Values estimated by a neural network for real and hypothetical materials.

ML-RPBE run on Mn3Pt2Cd3(11-21) slab (P-62m, #189) finished: RPBE-calculated adsorption energy E_ads for CO = -0.92 eV
ML-RPBE run on MgNb4Pt5(111) slab (P4/mmm, #123) finished: RPBE-calculated adsorption energy E_ads for CH3 = 0.27 eV
an ML model of the study of adsorption in HSE06 (starting from r2SCAN's structures) run on Al4SnSb2Se(100) slab (I-42m, #121) finished: ΔE_H* (HSE06) = -0.09 eV
ML-RPBE run on DyCuGe2 (Cmcm), (131) surface finished: RPBE-calculated adsorption energy E_ads for OH = -0.85 eV
ML-RPBE run on Ga3Ge2(112) slab (Cmcm, #63) finished: oxygen adsorption energy calculated with the RPBE functional = -0.03 eV
an ML model of the study of adsorption in HSE06+D4 (starting from r2SCAN's structures) run on GdMg2Ir(010) slab (Cmcm, #63) finished: ΔE_ads of H (HSE06-D4) = -0.68 eV
ML-RPBE run on P3Sn(010) slab (Cmcm, #63) finished: hydrogen adsorption energy calculated with the RPBE functional = 0.23 eV
ML-r²SCAN run on CaNi2MgAs(100) slab (P4/nmm, #129) finished: hydrogen adsorption energy calculated with the r²SCAN functional = -0.80 eV
ML-RPBE run on V3I7 (I4/mmm), (111) surface finished: nitrogen adsorption energy calculated with the RPBE functional = 1.02 eV
ML-RPBE run on Fe3Ge2Si2(112) slab (P4/mmm, #123) finished: hydrogen adsorption energy calculated with the RPBE functional = -0.26 eV
an ML model of the study of adsorption in HSE06+D4 (starting from r2SCAN's structures) run on Zn3Ge2AsP5(001) slab (Cm, #8) finished: CO adsorption energy (HSE06+D4) = -0.60 eV
ML-RPBE run on NaCoGe (P4/nmm), (001) surface finished: hydrogen adsorption energy calculated with the RPBE functional = 0.32 eV